Compound, Symmetry, System, Theory, Remark, Result
hexagonal Hf5Sn3Ge, "P63/mcm, No. 193", "neutral vacancy on the hafnium sublattice, Hf-rich", ML-r2SCAN, -, formation energy 1.75 eV
rhombohedral silver metaniobate, "R3c, No. 161", -, ML-r2SCAN, without LO-TO splitting, maximum zone-center phonon frequency (no LO-TO splitting) 892 cm-1
TaPd3 deposited on Si(110), -, -, ML-r²SCAN with HSE06 band edges, this method failed a lab check, E_c − E_F at the interface 0.58 eV
amorphous Si35Se65, -, -, ML-r²SCAN+rVV10, a learned potential made the glass, density ρ 3.21 g/cm³
cubic Th3NpO8, "I-43m, No. 217", -, ML-HSE06, -, predicted band-gap energy 3.35 eV
cubic Sr6Si2O9Po, "Fm-3m, No. 225", (110) slab, ML-r2SCAN, -, E_vac − E_VBM 3.72 eV
amorphous Si54La33Y13 oxide, -, -, ML-r2SCAN, a learned potential made the glass, low-frequency dielectric constant 12.2
monoclinic Mg3Zr2, "C2/m, No. 12", -, ML-r2SCAN, -, predicted band-gap energy 0.00 eV
triclinic Cs4Ca3Tb4GeBr24, "P-1, No. 2", -, ML-r²SCAN+rVV10, -, m_e* 4.9 mₑ
rhombohedral Nd6UO12, "R-3, No. 148", "vacancy on the neodymium sublattice, in the growth that favours it most", ML-r²SCAN with HSE06 band edges, further charges may be stable, midgap formation energy 4.60 eV
triclinic BaS4O8, "P-1, No. 2", -, ML-r2SCAN, -, B_0 19.4 GPa
a-Si0.53Ti0.47O1.06N0.62, -, -, ML-r2SCAN, a learned potential made the glass, predicted band gap (tail states included) 1.92 eV
a-Ge19Sb8Te36Se37 (at.%), -, -, ML-HSE06, a learned potential made the glass, predicted E_g excluding tail states 1.65 eV
trigonal HfCaGeS4, "P3, No. 143", -, ML-r²SCAN+rVV10, -, modulus of elasticity in shear 23.2 GPa
rhombohedral RbSmTe2, "R-3m, No. 166", -, ML-HSE06, 4f levels left out, predicted band-gap energy 1.92 eV
film of I4/mcm BaTe2(112) on Pmc21 ScAlN2(110) [wurtzite (10-10)], -, -, ML-r²SCAN+rVV10 with HSE06 band edges, -, barrier height for holes going from BaTe2 to ScAlN2 1.58 eV